Estimates from a network trained on simulations for known or invented materials:

Task: estimate the ML-DFT (r2SCAN) result for Ca1 Ge4 In2 Ir4 (I-42m, no. 121).
Answer: optical permittivity ε_opt 21.7

Task: estimate the ML-hybrid DFT (HSE06) result for antimony-site oxygen in chalcopyrite MgSnSb2 (remark: further charges may be stable).
Answer: (0/-1) level relative to the valence band maximum 0.37 eV

Task: estimate the ML-DFT (r2SCAN) result for the interchange of one Ga atom and one Rh atom in Ga2 Rh1 Zn1 (Cmcm, no. 63) (charge: 0).
Answer: E_f (close antisite pair) 1.46 eV

Task: estimate the ML-DFT (r2SCAN) result for In2 O5 Pb1 (P21, no. 4).
Answer: average electron effective mass 0.182 m_e

Task: estimate the ML-DFT (r2SCAN) result for the interface between crystalline TiAlN2 and a-Al2O3, with 4.5 O/nm² at the interface (remark: a learned potential made the glass; this method failed a lab check).
Answer: EWF 5.18 eV

Task: estimate the ML-HSE06 with spin–orbit coupling result for a Si0.875Ge0.125/AlAs0.5P0.5 heterostructure, (110) orientation, at the in-plane lattice constant of Ge (remark: this method failed a lab check).
Answer: conduction band offset ΔE_c (positive if lower in the first layer) 0.26 eV

Q: What does an ML model of a dielectric-dependent hybrid with spin–orbit coupling give for a β-AlIn0.25Ga0.75O3/β-Al0.5In0.25Ga1.25O3 heterostructure, (010) orientation, at the in-plane lattice constant of β-Al0.25Ga1.75O3 (remark: this method failed a lab check)?
A: The conduction band offset ΔE_c (positive if lower in the first layer) is -0.40 eV.

Q: What does ML-r2SCAN+rVV10 give for KBiCl4 (C2/c)?
A: The average electron effective mass is 2.41 m_e.